Task: estimate the ML-HSE06 + spin-orbit coupling result for the GaAs/In₀.₅₆₂₅Al₀.₄₃₇₅P interface, strained to InP (110) (remark: this method failed a lab check).
Answer: electron barrier from the first layer into the second 0.6 eV

Q: What does ML-r²SCAN give for Ga₁₂In₃Zn₁₅MgBa₃ [C2/m]?
A: The plasma frequency is 4.1 eV.

Task: estimate the ML-r2SCAN with HSE06 band edges result for S replacing P in cobalt diphosphide (CoP₂) [P2₁/c] (under the most favorable growth conditions for the defect) (remark: further charges may be stable).
Answer: formation energy with Fermi level in mid gap 0.2 eV

Task: estimate the ML model of a dielectric-dependent hybrid + spin-orbit coupling result for the β-Al₀.₅Sc₀.₅GaO₃/β-Al₁.₂₅In₀.₂₅Ga₀.₅O₃ interface, strained to β-Ga₂O₃ (010) (remark: this method failed a lab check).
Answer: electron barrier from the first layer into the second -0.2 eV